| compound | space group | case | theory | remark | result |
|---|---|---|---|---|---|
| Ag3SbSe4 | I-42m, tetragonal | pair of Ag_Sb and Sb_Ag antisite defects, charge: 0 | ML-r2SCAN | - | total energy change on exchanging the positions of two nearby atoms 1.88 eV |
| GaGeSe (2L) | - | - | ML-r2SCAN+rVV10 | this method failed a lab check | separation energy per unit area 0.251 J/m² |
| Cd3TiO5 | P4/ncc, tetragonal | - | ML-r2SCAN+U | - | heat of formation -1.94 eV per atom |
| CdSe(10-10) with a NiAl overlayer | - | - | ML-r2SCAN | - | interfacial energy σ 1.21 J/m² |
| BaAu2P4(001)/AlAs(110) stack | - | - | ML-r2SCAN+rVV10 | this method failed a lab check | work of separation per unit area 0.96 J/m² |
| BaSrTi2O6(100) [perovskite (110)] deposited on ZnSiAs2(110) | - | - | ML-r2SCAN+rVV10 with HSE06 band edges | - | valence band offset ΔE_v (positive if lower in ZnSiAs2) -3.35 eV |
| interface of In0.6875Ga0.3125As0.6875Sb0.3125 with In0.6875Al0.125Ga0.1875As0.6875Sb0.3125, (001) orientation, at the in-plane lattice constant of In0.25Al0.75As | - | - | ML-HSE06+SOC | this method failed a lab check | conduction band offset ΔE_c (positive if lower in In0.6875Ga0.3125As0.6875Sb0.3125) 0.14 eV |
| Y4SiSe2O | P2/m, monoclinic | - | ML-r2SCAN | - | predicted band-gap energy 0.00 eV |
| NdBO3(101) deposited on SrMoO4(001) | - | - | ML-r2SCAN+rVV10 with HSE06 band edges | 4f levels left out | valence band offset ΔE_v (positive if lower in SrMoO4) 0.94 eV |
| MnHfZr2Zn4 | P63/mmc | - | ML-r2SCAN | - | heat of formation -0.28 eV per atom |
| a-GaTiOx (Ga:Ti = 70:30) | - | - | ML-r2SCAN with HSE06's shift | a learned potential made the glass; this method failed a lab check | predicted optical band gap E_g from the Tauc plot 4.26 eV |
| CsPbBSe3 | P213, cubic | - | ML-r2SCAN+rVV10 | - | heat of formation -0.74 eV per atom |
| I4/mmm SrGa4(103) on R-3c Ga2O3(0001), fit 2 | - | - | ML-r2SCAN+rVV10 with HSE06 band edges | this method failed a lab check | Φ_Bn 0.78 eV |
| LaWN2 | Pnma, orthorhombic | - | ML-HSE06 | - | predicted band-gap energy 0.00 eV |
| CaTeO3 | Pnma, orthorhombic | pair of Ca_Te and Te_Ca antisite defects, charge: 0 | ML-r2SCAN+U | - | total energy change on exchanging the positions of two nearby atoms 2.62 eV |
| 4H-SiC(000-1) with a MgRh overlayer | - | - | ML-r2SCAN with HSE06 band edges | this method failed a lab check | Φ_Bn 1.74 eV |
| Bi2O3 | P32, trigonal | (11-28) facet | ML-r2SCAN+rVV10 | - | E_surf 0.45 J/m² |
| Sn2BiS | R3m, rhombohedral | (02-21) facet | ML-r2SCAN+rVV10 | - | E_surf 0.41 J/m² |
| Nb3Ga on CdSe(0001) | - | - | ML-r2SCAN | - | interfacial energy σ 0.18 J/m² |
| GeSeS | P21/c, monoclinic | Sb substitutional on Ge | ML-HSE06 | further charges may be stable | acceptor ionization energy (0/−) 1.57 eV |
| Ca3Zn3Te2O12 garnet | - | Li substitutional on Zn, at the defect's most favorable μ limit | ML-r2SCAN with HSE06 band edges | further charges may be stable | ΔH_f (E_F = E_VBM + E_g/2) 0.53 eV |
| TlVSO6 | P-1, triclinic | - | ML-PBEsol | - | predicted band-gap energy 1.74 eV |
| YTaO4(010)/Cr(110) interface | - | - | ML-r2SCAN+rVV10 | this method failed a lab check | interface separation energy 1.49 J/m² |
| elpasolite (NH4)2NaCrF6 | - | (111) facet | an ML model of the study of adsorption in HSE06+D4 (starting from r2SCAN's structures) | - | E_ads of CO (HSE06+D4) -0.52 eV |
| MgCd4S5 | I-4, tetragonal | Al substitutional on Cd | ML-r2SCAN+rVV10 with HSE06 band edges | further charges may be stable | ε(+/0) − E_v 2.54 eV |
| interface of β-Al0.25In0.25Ga1.5O3 with β-Al1.25In0.5Ga0.25O3, (−201) orientation, at the in-plane lattice constant of β-AlGaO3 | - | - | an ML model of a dielectric-dependent hybrid+SOC | this method failed a lab check | conduction band offset ΔE_c (positive if lower in β-Al0.25In0.25Ga1.5O3) 0.48 eV |
| C11H20N2O4 | C2, monoclinic | - | ML-r2SCAN | without LO-TO splitting | highest optical phonon frequency at Γ 3230 cm^-1 |
| Mg2CaZnSe4 | Pmn21, orthorhombic | - | ML-r2SCAN | - | bulk elastic modulus 47.8 GPa |
| amorphous Al36Sc64 | - | - | ML-r2SCAN | a learned potential made the glass | formation energy per atom -0.23 eV per atom |
| a-Al-Si-Sc-O-N (cation ratio Al:Si:Sc = 76:20:4, N/(N+O) = 0.62) | - | - | ML-r2SCAN+rVV10 | a learned potential made the glass | formation energy per atom -1.99 eV per atom |
| Mg3Fe2Ge4 | C2/m | - | ML-r2SCAN | - | heat of formation -0.04 eV per atom |
| Pt3Sn on diamond(111) | - | - | ML-r2SCAN | - | interfacial energy σ 3.69 J/m² |